a-Se₃₈Ge₂₄Mn₂₃Sb₁₅ | ML-HSE06 (remark: a learned potential made the glass) | estimated energy gap excluding band tails 1.95 eV
melt-quenched amorphous silicon titanium oxide (Ti/(Si+Ti) = 0.08) | ML-r2SCAN+rVV10 (remark: a learned potential made the glass) | formation energy -3.00 eV/atom